Bi2AsS (space group R-3m, No. 166) | ML-LDA | incompressibility 75 GPa
ZnIn2GeN4 (space group I-42m, No. 121), Li_Zn | an ML model of the study of a defect (r2SCAN, against HSE06's band edges, with one trapped carrier's self-interaction removed) (remark: further charges may be stable) | defect formation energy (DFE) with EF at the center of the band gap, under defect-favoring growth conditions 1.68 eV
Sc2NiAl3 (space group P63/mmc, No. 194) | ML-r²SCAN | formation energy -0.61 eV per atom
SrZr0.25Sn0.75O3/La0.5Y0.5LuO3 on YScO3(001) | an ML model of a dielectric-dependent hybrid + SOC (remark: this method failed a lab check) | conduction band offset ΔEc (positive if lower in the first layer) 2.18 eV
fcc ruthenium, dilute Mn dopant | ML-r²SCAN | enthalpy of solution from the pure element -0.10 eV
film of Pnma PtSi(100) on P42/mnm MgF2(101), coincidence cell 4 | ML-r2SCAN+rVV10 (remark: this method failed a lab check) | ideal work of separation (W_sep) 0.57 J/m²
Ni8GeB3P2 (space group P42/mmc, No. 131) | ML-r²SCAN | incompressibility 209 GPa
Sr3In2 (space group C2/c, No. 15) | ML-r²SCAN | formation energy -0.47 eV per atom